Estimates for ideal, clean interfaces

* PbClF(001)/LaCuO₂(011̄2) stack: estimated r2SCAN+rVV10 work of separation W_sep 0.47 J m⁻²
* Mo₃Te₄(101̄1)/Nb₅Se₄(110) stack: estimated r2SCAN+rVV10 work of separation W_sep 0.9 J m⁻²
* InSb(100)/NaScO₂(101̄4) stack: estimated r2SCAN+rVV10 work of separation W_sep 0.63 J m⁻²
* P-62m Pd2Ge(11-21) on P42/mnm TaO2(100): estimated r2SCAN+rVV10 work of separation W_sep 1.11 J m⁻²
* TaP(001)/AcOBr(001) stack: estimated r2SCAN+rVV10 (remark: this method failed a lab check: work of separation) work of separation W_sep 0.79 J m⁻²
* CuPd(110) deposited on polar orthorhombic hafnia-structured HfO₂(210): estimated r2SCAN+rVV10 (remark: this method failed a lab check: a work of adhesion's change between two substrates) work of separation W_sep 1.34 J m⁻²
* ZrMo₂(111)/VN(100) stack: estimated r2SCAN+rVV10 work of separation W_sep 3.53 J m⁻²
* Ba₂TiO₄(101̄)/GaSb(110) stack: estimated r2SCAN+rVV10 work of separation W_sep 1.02 J m⁻²